None of the values below was calculated or measured; each is a machine-learned estimate of what the named method would yield. Some random noise has been added.

Turning to the P2V cluster in diamond-cubic Ge with one platinum atom in an interstitial position attached, the estimated HSE06 sequential binding energy (energy with which the preformed neutral cluster holds one further neutral interstitial) amounts to 4.1 eV.
For the Te_N–Br_N pair in wurtzite AlN, the pairing energy for neutral pair from neutral constituents (energy cost of separating the pair) expected from estimated HSE06 is about 0.10 eV.
For an extra hydrogen atom between lattice sites bound to the As3V complex in α-Ge, the trapping energy (energy released when the neutral cluster binds one more neutral interstitial) at the estimated HSE06 level of theory is 2.1 eV.
For an interface between MoN and Si(100) containing the tantalum interstitial (remark: an idealized interface), we find the estimated r2SCAN minimum segregation energy (interface minus semiconductor interior, at the most favourable site) to be about -2.7 eV.
Result for a layer of Fe(110) on a substrate of Sc₂O₃(110) (bixbyite type) with carbon at 0.25 monolayer coverage sandwiched between them (remark: not checked against measurements), estimated r2SCAN level, relaxed work of adhesion: 1.4 J/m².
Result for an extra niobium atom between lattice sites bound to a cluster of three Se substituted next to a vacancy in diamond-cubic germanium, estimated HSE06 level, incremental binding energy (separate cluster and interstitial minus the combined complex, all neutral): 2.06 eV.
In the estimated r2SCAN description of the chromium interstitial at the interface that Si(110) forms with TiPt₃ (remark: an idealized interface), the dopant segregation energy is -1.9 eV.
Property: capture energy (drop in energy on adding one neutral interstitial to the neutral cluster); system: the defect in diamond cubic Si (Fd-3m) made by adding fluorine at an interstitial site to a dopant-vacancy complex of composition Te3V; estimated HSE06 value: 2.74 eV.
At the estimated r²SCAN+rVV10 level, the work of separation for NiAl(110) on Ta₂C(011̄1) (anti-CdI2 type) with chromium at 4.3 atoms per nm² between them (remark: this method has passed no lab check, and failed one on pairs that react) is 3.2 J/m².
For reference, the estimated HSE06 cumulative binding energy for the dopant-decorated vacancy Te2BV in diamond cubic Si (Fd-3m) (remark: all defects neutral) is 6.75 eV.
The Eb (energy released on pairing) for neutral pair from neutral constituents that estimated HSE06 assigns to the La–S complex (La_Ge–S_i) in α-quartz GeO2 is 2.7 eV.
Evaluating the relaxed work of separation (cost per unit area of detaching the film, with the impurity on the more favourable face) for an interface holding boron impurities at 4.4e14 cm⁻² between Ag(111) and HfO₂(001) (baddeleyite structure) (remark: not checked against measurements) with estimated r2SCAN gives 0.6 J/m².
Here the defect-pair binding energy for the nearest-neighbour pair of rhenium on the W sublattice and a single nitrogen adatom in monolayer WS₂ (remark: all defects neutral) is given by estimated HSE06 as 0.47 eV.
